Properties predicted by machine learning (not simulated directly)

With an ML model of a dielectric-dependent hybrid + spin-orbit coupling, we obtain for Sr0.5Pb0.5TiO3/YLuO3 on BiScO3(001) (remark: this method failed a lab check) an electron barrier from the first layer into the second of 3.26 eV.
With an ML model of a dielectric-dependent hybrid + spin-orbit coupling, we obtain for the β-Ga<sub>2</sub>O<sub>3</sub>/β-Al<sub>1.25</sub>In<sub>0.5</sub>Ga<sub>0.25</sub>O<sub>3</sub> heterojunction (substrate: β-Al<sub>0.75</sub>Ga<sub>1.25</sub>O<sub>3</sub>(−201)) (remark: this method failed a lab check) an electron barrier from the first layer into the second of 0.56 eV.
Calculations on the β-Al<sub>0.75</sub>In<sub>0.5</sub>Ga<sub>0.75</sub>O<sub>3</sub>/β-(Al<sub>x</sub>Ga<sub>1−x</sub>)<sub>2</sub>O<sub>3</sub> (x = 0.375) heterojunction (substrate: β-Al<sub>1.25</sub>Ga<sub>0.75</sub>O<sub>3</sub>(010)) with an ML model of a dielectric-dependent hybrid + spin-orbit coupling (remark: this method failed a lab check) yield an electron barrier from the first layer into the second of 1.01 eV.
Calculations on the SrZr<sub>x</sub>Hf<sub>1−x</sub>O<sub>3</sub> (x = 0.25)/KTa<sub>x</sub>Sb<sub>1−x</sub>O<sub>3</sub> (x = 0.5) heterojunction (substrate: SrSn<sub>0.75</sub>Ti<sub>0.25</sub>O<sub>3</sub>(001)) with an ML model of a dielectric-dependent hybrid + spin-orbit coupling (remark: this method failed a lab check) yield an electron barrier from the first layer into the second of -1.41 eV.
With an ML model of a dielectric-dependent hybrid + spin-orbit coupling, we obtain for PbSnO3/Ba0.5Pb0.5Hf0.25Ti0.75O3 on SrTiO3(001) (remark: this method failed a lab check) an electron barrier from the first layer into the second of -0.34 eV.
Calculations on the SrZr<sub>x</sub>Hf<sub>1−x</sub>O<sub>3</sub> (x = 0.75)/KNbO<sub>3</sub> heterojunction (substrate: KTaO<sub>3</sub>(001)) with an ML model of a dielectric-dependent hybrid + spin-orbit coupling (remark: this method failed a lab check) yield an electron barrier from the first layer into the second of -2.65 eV.
With an ML model of a dielectric-dependent hybrid + spin-orbit coupling, we obtain for the K<sub>x</sub>Ag<sub>1−x</sub>NbO<sub>3</sub> (x = 0.5)/BiSc<sub>x</sub>Lu<sub>1−x</sub>O<sub>3</sub> (x = 0.25) heterojunction (substrate: SrSnO<sub>3</sub>(001)) (remark: this method failed a lab check) an electron barrier from the first layer into the second of 1.55 eV.
Calculations on the K<sub>x</sub>Ag<sub>1−x</sub>NbO<sub>3</sub> (x = 0.5)/BaSnO<sub>3</sub> heterojunction (substrate: SrHfO<sub>3</sub>(001)) with an ML model of a dielectric-dependent hybrid + spin-orbit coupling (remark: this method failed a lab check) yield an electron barrier from the first layer into the second of -0.18 eV.
With an ML model of a dielectric-dependent hybrid + spin-orbit coupling, we obtain for the SrHfO<sub>3</sub>/LaLuO<sub>3</sub> heterojunction (substrate: LaInO<sub>3</sub>(001)) (remark: this method failed a lab check) an electron barrier from the first layer into the second of 1.07 eV.
With an ML model of a dielectric-dependent hybrid + spin-orbit coupling, we obtain for PbTiO3/PbSn0.75Ti0.25O3 on SrTiO3(001) (remark: this method failed a lab check) an electron barrier from the first layer into the second of 0.52 eV.
Calculations on the β-AlIn<sub>x</sub>Ga<sub>1−x</sub>O<sub>3</sub> (x = 0.25)/β-Al<sub>1.25</sub>In<sub>0.25</sub>Ga<sub>0.5</sub>O<sub>3</sub> heterojunction (substrate: β-In<sub>0.25</sub>Ga<sub>1.75</sub>O<sub>3</sub>(010)) with an ML model of a dielectric-dependent hybrid + spin-orbit coupling (remark: this method failed a lab check) yield an electron barrier from the first layer into the second of 0.12 eV.
With an ML model of a dielectric-dependent hybrid + spin-orbit coupling, we obtain for CaHfO3/BaZr0.5Ge0.5O3 on LaGaO3(001) (remark: this method failed a lab check) an electron barrier from the first layer into the second of -0.44 eV.
With an ML model of a dielectric-dependent hybrid + spin-orbit coupling, we obtain for the β-(Al<sub>x</sub>Ga<sub>1−x</sub>)<sub>2</sub>O<sub>3</sub> (x = 0.25)/β-Al<sub>1.25</sub>Lu<sub>0.25</sub>Ga<sub>0.5</sub>O<sub>3</sub> heterojunction (substrate: β-Ga<sub>2</sub>O<sub>3</sub>(010)) (remark: this method failed a lab check) an electron barrier from the first layer into the second of 0.94 eV.
With an ML model of a dielectric-dependent hybrid + spin-orbit coupling, we obtain for the β-AlIn<sub>x</sub>Ga<sub>1−x</sub>O<sub>3</sub> (x = 0.25)/β-Al<sub>0.75</sub>In<sub>0.5</sub>Ga<sub>0.75</sub>O<sub>3</sub> heterojunction (substrate: β-Al<sub>0.25</sub>Ga<sub>1.75</sub>O<sub>3</sub>(001)) (remark: this method failed a lab check) an electron barrier from the first layer into the second of -0.51 eV.
Calculations on the SrSn<sub>x</sub>Ti<sub>1−x</sub>O<sub>3</sub> (x = 0.25)/PbTiO<sub>3</sub> heterojunction (substrate: SrTiO<sub>3</sub>(001)) with an ML model of a dielectric-dependent hybrid + spin-orbit coupling (remark: this method failed a lab check) yield an electron barrier from the first layer into the second of -0.18 eV.
Calculations on β-Al1.25Ga0.75O3/β-Al0.5In0.25Ga1.25O3 on β-In0.25Ga1.75O3(010) with an ML model of a dielectric-dependent hybrid + spin-orbit coupling (remark: this method failed a lab check) yield an electron barrier from the first layer into the second of -0.98 eV.